{"formula": "BaSn3Se3S3", "sg": "Pmc21", "xc": "ML-r²SCAN", "high-frequency dielectric constant": 8}
{"formula": "BaAl45Ni4Sn2", "sg": "Pm", "xc": "ML-r²SCAN", "α_V/3 at 300 K [10⁻⁶/K]": 15}
{"formula": "Cs2HgSiTe4", "sg": "C2/c", "case": "(20-1)-oriented surface", "xc": "ML-r2SCAN+rVV10", "surface energy per unit area [J/m2]": 0.2}
{"formula": "glassy 35.1Bi2O3·64.9TiO2", "xc": "ML-r²SCAN", "remark": "a learned potential made the glass", "static k value": 30}